formula; space group; theory; remark; result
Al0.875Ga0.125As0.3125Sb0.6875/GaSb0.8125As0.1875 on InP(001); -; ML-HSE06 + spin-orbit coupling; this method failed a lab check; hole barrier from the first layer into the second -0.50 eV
monoclinic Ti3Te7; C2/m; ML-r2SCAN+rVV10; -; bulk modulus 31.4 GPa
Gd4Sc9SiSn3S3; P-3m1; ML-r2SCAN+rVV10; -; formation energy -1.11 eV per atom
Bi2MgO6(110)/GaAs(100) heterostructure; -; ML-r2SCAN+rVV10 with HSE06 band edges; -; valence offset (film less substrate) -1.70 eV
Pt3Sn(111)/rutile-type MgF2(101) interface; -; ML-r2SCAN+rVV10 with HSE06 band edges; -; electron barrier 3.74 eV
MgAl2O4(100)/cubic LaAlO3(110) heterostructure, lattice match 2; -; ML-r2SCAN+rVV10 with HSE06 band edges; -; valence offset (film less substrate) -0.74 eV
Sr2CuTeO6; I4/mmm; ML-hybrid DFT (HSE06); -; estimated band gap 3.27 eV
W3Pd; P21/c; ML-DFT (r2SCAN); -; bulk modulus 293 GPa